Compound & Symmetry & Theory & Electron band mass [m0] \\
\hline
triclinic Ba$_2$SbN$_2$SI & P$\bar{1}$, #2 & ML-r2SCAN+rVV10 & 0.7 \\
triclinic TaNiSbF$_{12}$ & P$\bar{1}$, #2 & ML-r2SCAN+rVV10 & 8 \\
orthorhombic Ba$_2$Tb$_2$Sb$_4$O$_{11}$ & Ibam, #72 & ML-r2SCAN+U & 0.9 \\
triclinic C$_{24}$H$_{32}$FeN$_2$S$_{10}$ & P$\bar{1}$, #2 & ML-r2SCAN+rVV10 & 7 \\
Sr9LiMnGa3N11 & I-42d & ML-r²SCAN & 4 \\
orthorhombic BaZnSb$_2$O$_5$ & Pmc2$_1$, #26 & ML-r²SCAN & 0.8 \\
triclinic Ge$_{14}$H$_{14}$O$_3$ & P$\bar{1}$, #2 & ML-r2SCAN+rVV10 & 0.8 \\
trigonal Ba$_3$O$_2$S & P$\bar{3}$m1, #164 & ML-r²SCAN & 0.5 \\